Estimates, from a fitted model

ML-estimated elastic constant C11 [GPa]
B3Ge7, 165
NbVAu, 275
Ga₀.₀₁Ni₀.₉₉, 258
Sr₃MgP₂O₉, 178
CrCoPd, 228
Mg₀.₉₉Ca₀.₀₁O₂H₂, 157
RhN, 404
SiO₁.₉₈S₀.₀₂ (space group P4₂/mnm), 469
Cu₀.₉₂Au₀.₀₈, 182
Lu₂Al₃Si (space group P6₃/mmc), 183
Fe₀.₃₈Ni₀.₆₂, 237
F, 6.3
Zn₀.₅₅Fe₀.₄₅CO₃, 244
YCo₄Sb₁₂, 183
BaTiGe₃S₉, 54
Er₆Ca₂Ti₁₀O₃₁, 322
Mg₉Se₇S₂, 118
AlZnNi₂, 181
SeO (selenium monoxide) (space group F4̄3m), 24.8
Al₀.₈Co₆.₃₂Si₀.₇₀₄W₀.₁₇₆, 263
MgN, 210
DyScTa₂O₈, 291
TbSBr, 71
ScNi₂Tc₂C, 323